## Ag₂SiO₃ [#19], F dopant on an O site
ML-r2SCAN with HSE06 band edges results
remark: further charges may be stable
transition level above valence band (+1/0): 1.83 eV

## Mg₂V₂O₇ [#14], Cu interstitial
ML-r2SCAN with HSE06 band edges results
remark: further charges may be stable
transition level above valence band (+1/0): 3.48 eV